Estimates for ideal, clean interfaces

## Pm-3m TiRe(100) on P63/mmc Zn(10-10)
ML-predicted r²SCAN+rVV10 results
interfacial work of separation: 3.5 J/m²

## CoAsS(010) [Pca2$_{1}$] on a BaTiO$_{3}$(100) [P4mm] substrate
ML-predicted r²SCAN+rVV10 results
interfacial work of separation: 0.7 J/m²

## VB(111) [Cmcm] on a BaNb$_{4}$O$_{6}$(001) [P4/mmm] substrate
ML-predicted r²SCAN+rVV10 results
interfacial work of separation: 2 J/m²

## K$_{2}$S(110) [Fm$\bar{3}$m] on a BeSe(100) [F$\bar{4}$3m] substrate
ML-predicted r²SCAN+rVV10 results
interfacial work of separation: 1.2 J/m²

## P4/mmm MnAl(201) on Fm-3m Li3Sb(110)
ML-predicted r²SCAN+rVV10 results
remark: this method failed a lab check: work of separation
interfacial work of separation: 1.4 J/m²

## F-43m ZrCoBi(110) on R-3m KPrS2(10-14)
ML-predicted r²SCAN+rVV10 results
interfacial work of separation: 0.9 J/m²

## LuRh$_{2}$(111) [Fd$\bar{3}$m] on a ZrTe(10$\bar{1}$0) [P$\bar{6}$m2] substrate
ML-predicted r²SCAN+rVV10 results
interfacial work of separation: 1.8 J/m²